# Properties predicted by machine learning for real and hypothetical materials (not simulated directly)

formula & space group & method & remark & result \\
\hline
Cu3Au(111) on Nb2O5(100) (B-type pentoxide structure) & - & ML-r2SCAN+rVV10 with HSE06 band edges & - & n-SBH 0.33 eV \\
PbHfO3/NaNb0.5Sb0.5O3 on LaScO3(001) & - & an ML model of a dielectric-dependent hybrid + spin-orbit coupling & this method failed a lab check & ΔEv (PbHfO3 relative to NaNb0.5Sb0.5O3) 1.05 eV \\
GaAs0.5Sb0.5/In0.0625Al0.625Ga0.3125As0.4375Sb0.5625 on Hg0.375Cd0.625S(001) & - & ML-HSE06 + spin-orbit coupling & this method failed a lab check & ΔEc (In0.0625Al0.625Ga0.3125As0.4375Sb0.5625 relative to GaAs0.5Sb0.5) 0.52 eV \\
Na8Cr2In2Rh6S19 & No. 2 & ML-HSE & - & optical dielectric constant 7.28 \\